Machine-learning estimates, not calculations

estimated HSE06 gives v(Ge)-Nᵢ in zincblende Si₀.₅Ge₀.₅ (compositionally ordered alloy) a binding energy for v(Ge)⁰ + Nᵢ⁰ ⇌ (v(Ge)–Nᵢ)⁰ (positive = bound) of 2.61 eV.
ML-estimated HSE06 gives In(Ga)-Si(Ga) in gallium arsenide a binding energy for Fermi energy at the conduction band edge (positive = bound) of 0.02 eV.
ML-estimated HSE06 predicts that Al(Si)-O(N) in β-silicon nitride (remark: shallow levels aren't counted) has a transition level (0/2−) above E_v of 4.79 eV.
ML-estimated HSE06 gives La(Hf)-Mo(Hf) in baddeleyite-type hafnium oxide (remark: shallow levels aren't counted) a double donor level (2+/+) above E_v of 0.35 eV.
ML-estimated HSE06 gives Sn(Si)-Sr(Si) in alpha-quartz silica (remark: shallow levels aren't counted) a double donor level (2+/+) below E_c of 7.24 eV.
ML-estimated HSE06 gives P(Si)-Sb(C) in 3C-silicon carbide (space group F4̄3m, #216) a binding energy for P(Si)⁺ + Sb(C)⁺ + e⁻ ⇌ (P(Si)–Sb(C))⁺ (positive = bound) of -0.11 eV.
surrogate HSE06 predicts that Cl on N's site next to Li on B's site in BN (space group F-43m) has a binding energy for Cl(N)⁺ + Li(B)²⁻ ⇌ (Cl(N)–Li(B))⁻ (positive = bound) of 2.76 eV.
surrogate HSE06 predicts that Ge(Ga)-Liᵢ in gallium nitride (remark: shallow levels aren't counted) has a transition level (2+/0) above E_v of 3.19 eV.
surrogate HSE06 gives Hf on Sr's site next to Zn on Ti's site in tetragonal SrTiO3 (space group I4/mcm) a binding energy for Hf(Sr)²⁺ + Zn(Ti)⁰ ⇌ (Hf(Sr)–Zn(Ti))²⁺ (positive = bound) of 0.27 eV.
ML-HSE06 gives Ag(Zn)-Y(Zn) in zinc oxide a binding energy for Ag(Zn)⁰ + Y(Zn)⁺ ⇌ (Ag(Zn)–Y(Zn))⁺ (positive = bound) of 0.15 eV.
ML-estimated HSE06 gives Sc on Ce's site next to interstitial N in ceria (CeO2) (space group Fm-3m) a binding energy for Sc(Ce)⁻ + Nᵢ⁵⁺ ⇌ (Sc(Ce)–Nᵢ)⁴⁺ (positive = bound) of 1.92 eV.
ML-predicted HSE06 gives Hf(Zr)-Cᵢ in m-zirconia a binding energy for Hf(Zr)⁰ + Cᵢ⁻ ⇌ (Hf(Zr)–Cᵢ)⁻ (positive = bound) of 0.04 eV.